compound  space group  system  theory  remark  result
YPO4·2H2O  C2/c  -  ML-r2SCAN and r2SCAN+rVV10  -  total (electronic + ionic) dielectric constant 7
Hg0.6875Zn0.25Cd0.0625Te/In0.875Ga0.125As0.875Sb0.125 on CdTe(001)  -  -  ML-HSE06 + SOC  this method failed a lab check  valence-band offset (first layer minus the second layer) -0.1 eV
Mg3GaSn6Pt8  R3m  -  ML-DFT-r2SCAN  -  plasma energy ħω_p 5.3 eV
SnAl5Ga2 (100)  I4/mmm  -  ML-RPBE  -  RPBE ΔE_ads(*H) 0.1 eV
Cs2TaVCuF13  P1  -  ML-DFT-r2SCAN  -  electron effective mass m* 31 m_e
SiBi2  Pbam  -  ML-rev-vdW-DF2  -  predicted band gap 0.0 eV
V9Co6P6C4O40  I4/mmm  -  ML-HSE06, on the structure from r2SCAN  -  ion-clamped dielectric constant 3.9
Y2Lu2Cu2Po4O15  Fdd2  -  ML-r2SCANh  -  total (electronic + ionic) dielectric constant 25
NdOBr(001) [P4/nmm] grown on Cu3VSe4(100) [P-43m]  -  -  ML-r2SCAN+rVV10  this method failed a lab check  ideal work of separation 0.5 J m-2
amorphous B36Ge34Ta21Sr9 oxide  -  -  ML-r2SCAN+rVV10  a learned potential made the glass  Young's modulus E 56 GPa
amorphous Fe53Co29Zr9Nb9  -  -  ML-DFT-r2SCAN  a learned potential made the glass  density 8.0 g/cm^3
Co2Si/Ge(001)  -  -  ML-DFT-r2SCAN  -  interfacial energy σ 1.4 J m-2
Sn (tin)  Fd-3m  single aluminum impurity atom  ML-DFT-r2SCAN  -  solution energy relative to the elemental solute 0.4 eV
Pnma Ni3B(010) on I41/amd Zr9S2(101)  -  -  ML-r2SCAN+rVV10  this method failed a lab check  ideal work of separation 5.0 J m-2
In0.1875Ga0.8125As0.6875P0.3125/ZnSe (substrate: Hg0.5Cd0.5S(110))  -  -  ML-HSE06 + SOC  this method failed a lab check  valence-band offset (first layer minus the second layer) 0.8 eV
amorphous Ga–Ge–Te–Se (34 at.% Ga, 26 at.% Ge, 11 at.% Te and 29 at.% Se)  -  -  ML-r2SCAN+D3  a learned potential made the glass  predicted band gap excluding tail states 1.5 eV